Surrogate-model predictions

| crystal | theory | remark | result |
|---|---|---|---|
| Hf (0001) in contact with molybdenum disilicide-structured WSi2 (101) | ML-r2SCAN+rVV10 | this method has passed no lab check, and failed one on pairs that react | interfacial cleavage energy 4.21 J/m2 |
| B2 VTc (110)/CsCl-type TbZn (111) | ML-r2SCAN+rVV10 | - | work of separation (WoS) 3.39 J/m2 |
| cubic SrHg (100)/tetragonal CuAu (110) | ML-r2SCAN+rVV10 | - | work of separation (WoS) 2.21 J/m2 |
| Pm-3n V3Si(100) on R-3c MgCO3(10-14) | ML-r2SCAN+rVV10 | this method failed a lab check: work of separation | work of separation (WoS) 0.98 J/m2 |